Estimates, from a fitted model

ML-estimated c lattice parameter [Å]
GdInCo4 [P6/mmm]: 4.103
Ga6Y5O15F3 [P63/m, #176]: 6.86
BaNi [I41/acd]: 10.03
Na5HoW4O16 [I41/a, #88]: 10.82
MgTi4ZnCoNiO12 [R-3, #148]: 15.75
CeCuP [P63mc]: 7.88
SiCd2GeSb4 [I-4]: 11.90
ScGe2B2 [I4/mmm, #139]: 9.46